README: all listed values are machine-learned estimates of what the stated method would give and should not be cited as calculations or measurements. Some random noise has been added.

Modelling the zinc interstitial sitting between the Pt2Si (ThH2 type) film and the Si(110) surface (remark: an idealized interface) with estimated DFT-r2SCAN, one finds that the segregation energy (negative when the best interface site is more stable than a site inside the semiconductor) is about -2.0 eV.
Entry for an extra tantalum atom between lattice sites at the buried interface of LaB6-covered Si(001) (remark: an idealized interface): estimated DFT-r2SCAN segregation energy = -1.9 eV.
In the estimated DFT-r2SCAN description of one antimony atom in place of a host Ge atom at the buried interface of a-Sc0.9Si0.1O1.55-covered Ge(001) (remark: an idealized interface; a learned potential made the glass), the bulk-to-interface transfer energy (dopant energy at the best interface site minus that in the semiconductor) is about -0.4 eV.
Checked the estimated DFT-r2SCAN interface segregation energy (referenced to the dopant inside the semiconductor, negative if the best interface site attracts it) for selenium at a site normally held by Si at the interface that Si(110) forms with Hf2Au (remark: an idealized interface) and got -2.11 eV.
For aluminum at an interstitial site at the interface that Si(110) forms with SrSi (remark: an idealized interface), estimated DFT-r2SCAN gives the interfacial segregation energy (energy at the preferred interface site, taking the semiconductor interior as zero) as -2.5 eV.
For one gallium atom in place of a host Si atom at an interface site in the Ca (fcc)/SiGe(001) stack (remark: an idealized interface), we find the estimated DFT-r2SCAN dopant segregation energy (positive if the dopant prefers the semiconductor interior to every interface site) to be about -0.70 eV.
The estimated DFT-r2SCAN result for the energy of segregation (dopant at the optimal interface site minus dopant in the semiconductor) of substitutional indium on the Si site where Au meets Si(111) (remark: an idealized interface) is -2.1 eV.
Going by estimated DFT-r2SCAN, the best-site segregation energy for selenium at a site normally held by Si at an interface site in the Ti2Pd3/SiGe(110) stack (remark: an idealized interface) should be about -1.8 eV.
For a system consisting of the Y/Si(111) heterointerface hosting tellurium substituting for Si (remark: an idealized interface), the estimated DFT-r2SCAN bulk-to-interface transfer energy (dopant energy at the best interface site minus that in the semiconductor) is -3.81 eV.
When the bismuth-on-Si substitution located at the Si(111)/Ru boundary (remark: an idealized interface) is treated with estimated DFT-r2SCAN, the interfacial segregation energy is about -1.1 eV.
Result for the As_Si substitutional defect at the junction of Mg (hcp) and SiGe(110) (remark: an idealized interface), estimated DFT-r2SCAN level, dopant segregation energy (positive if the dopant prefers the semiconductor interior to every interface site): -1.4 eV.
The best-site segregation energy (interface minus semiconductor interior) that estimated DFT-r2SCAN assigns to the chlorine interstitial where Y3Si5 meets Ge(110) (remark: an idealized interface) is -4.5 eV.
The table lists the estimated DFT-r2SCAN dopant segregation energy (positive if the dopant prefers the semiconductor interior to every interface site) for an interstitial palladium atom at the interface of Si(110) with an overlayer of YPt2 (remark: an idealized interface) as -0.8 eV.
